Surrogate-model predictions for real and hypothetical materials.

ML-r²SCAN+rVV10 run on Pm-3m ScAl3(100) on Fm-3m BaSe(100) (remark: this method failed a lab check) finished: work of separation = 0.8 J/m²
ML-r²SCAN run on orthorhombic MoZn₂Ga(001) surface (Cmcm) finished: work function φ = 4.5 eV
ML-r²SCAN run on amorphous SiO₂/HfO₂ stack with an oxide layer whose cations are 75% thorium and 25% phosphorus (remark: a learned potential made the glass; this method failed a lab check; the HfO2 is largely crystalline) finished: threshold voltage shift = -0.41 V
ML-r²SCAN run on cubic MgZrRhBi (F4̄3m) finished: Drude plasma energy ħΩ_p = 1.8 eV
ML-r²SCAN run on monoclinic Ir₄ON(011) surface (P2/m) finished: work function φ = 5.7 eV
ML-r²SCAN run on triclinic KZn₄CdGeP₅ (P1̄) finished: bulk modulus B = 60 GPa
ML-HSE06 + spin-orbit coupling run on Al₀.₈₁₂₅Ga₀.₁₈₇₅As/GaAs heterojunction, (110) orientation, at the in-plane lattice constant of Ge (remark: this method failed a lab check) finished: barrier height for electrons going from Al₀.₈₁₂₅Ga₀.₁₈₇₅As to GaAs = -0.2 eV
ML-r²SCAN run on orthorhombic AgSON (Pnnm) finished: static dielectric constant = 9
ML-r²SCAN+rVV10 run on trigonal AlGe₂Te₂ (P3̄m1) finished: shear modulus μ = 19 GPa
ML-r²SCAN+D4 run on orthorhombic ZrI₂Br(001) surface (Cmcm) finished: surface energy σ = 0.1 J/m²
an ML model of a dielectric-dependent hybrid + spin-orbit coupling run on La₀.₅Y₀.₅Al₀.₅In₀.₅O₃/KNbO₃ heterojunction, (001) orientation, at the in-plane lattice constant of Ba₀.₅Pb₀.₅Zr₀.₅Ge₀.₅O₃ (remark: this method failed a lab check) finished: barrier height for electrons going from La₀.₅Y₀.₅Al₀.₅In₀.₅O₃ to KNbO₃ = -2.9 eV
ML-r²SCAN run on CaAl₂ on top of AlAs (001) finished: γ_int = 0.1 J/m²
ML-RPBE run on rhombohedral Sc₃Ge₂(213̄1) surface (R3m) finished: O adsorption energy (RPBE) = -3.4 eV
ML-HSE06 + spin-orbit coupling run on GaAs₀.₈₇₅P₀.₁₂₅/Al₀.₈₇₅Ga₀.₁₂₅As heterojunction, (110) orientation, at the in-plane lattice constant of InAs₀.₅₆₂₅P₀.₄₃₇₅ (remark: this method failed a lab check) finished: barrier height for electrons going from GaAs₀.₈₇₅P₀.₁₂₅ to Al₀.₈₇₅Ga₀.₁₂₅As = 0.7 eV
ML-r²SCAN run on C9H14N2O2 (P21) finished: electron effective mass = 6 m0
ML-r²SCAN+rVV10 run on cubic PbSe (100)/tetragonal Ba₂SnO₄ (001) interface (remark: this method failed a lab check) finished: work of separation = 0.6 J/m²
an ML model of a dielectric-dependent hybrid + spin-orbit coupling run on AgTaO₃/Ba₀.₅Pb₀.₅TiO₃ heterojunction, (001) orientation, at the in-plane lattice constant of Ba₀.₅Pb₀.₅Zr₀.₅Ge₀.₅O₃ (remark: this method failed a lab check) finished: barrier height for holes going from AgTaO₃ to Ba₀.₅Pb₀.₅TiO₃ = -0.2 eV
ML-r²SCAN+rVV10 run on CuPd(110) on MgCO3(10−14) (calcite structure) (remark: this method failed a lab check) finished: work of separation = 0.6 J/m²
ML-GGA-PBEsol run on orthorhombic Y₂Si₃Ga₂(112) surface (Cmcm) finished: work function φ = 4.0 eV
ML-r²SCAN and r²SCAN+rVV10 run on trigonal SrMg₂Se₃ (P3̄m1) finished: high-frequency relative permittivity = 5.5
ML-r²SCAN run on cubic Sc₃Co₆Si₂ (Im3̄m) finished: shear modulus μ = 80 GPa
ML-HSE run on monoclinic SrLaHfN₃ (P2₁/m) finished: estimated band gap = 1.5 eV
ML-r²SCAN run on tetragonal Sc₂PdCu (P4/mmm) finished: Drude plasma energy ħΩ_p = 5.8 eV
ML-HSE run on amorphous Ge26Si23Se46S5 (remark: a learned potential made the glass) finished: estimated band gap (tail states excluded) = 2.1 eV